Values estimated by a neural network

the interface between Os (0001) and TiO2-terminated BaTiO₃ (001) was studied in ML-r²SCAN+rVV10 with HSE06 band edges, where its barrier height ΦBn equals 0.19 eV.

Within ML-r²SCAN+rVV10 with HSE06 band edges, the interface between Pt (001) and LiAlO₂ (100) is found to have a barrier height ΦBn of 3.06 eV.

the interface between Li (110) and Mg-terminated KMgF₃ (001) was studied in ML-r²SCAN+rVV10 with HSE06 band edges, where its barrier height ΦBn equals 2.14 eV.

the interface between TiN (001) and tetragonal zirconia-type HfO₂ (101) was studied in ML-r²SCAN+rVV10 with HSE06 band edges, where its barrier height ΦBn equals 1.64 eV.

Within ML-r²SCAN+rVV10 with HSE06 band edges, RuAl(110) on LaGaO3(120) (orthorhombic perovskite structure) is found to have a barrier height ΦBn of 2.30 eV.

Within ML-r²SCAN+rVV10 with HSE06 band edges, the interface between Au (001) and Y₂Si₂O₇ (111) is found to have a barrier height ΦBn of 3.23 eV.

the interface between Pd (001) and SrSnO₃ (001) was studied in ML-r²SCAN+rVV10 with HSE06 band edges, where its barrier height ΦBn equals 0.80 eV.

the interface between NiAl (110) and PbF₂ (111) was studied in ML-r²SCAN+rVV10 with HSE06 band edges, where its barrier height ΦBn equals 2.04 eV.